ML estimates for possibly hypothetical materials (not simulated directly).

Compound; Symmetry; Functional; Remark; Result
MoGe3P5; P-3; ML-r2SCAN+rVV10; -; estimated band gap Eg 0.00 eV
AlN/In0.0625Al0.1875Ga0.75N interface, pseudomorphic on GaN(10−10); -; ML-HSE06+SOC; this method failed a lab check; electron barrier from AlN into In0.0625Al0.1875Ga0.75N -1.16 eV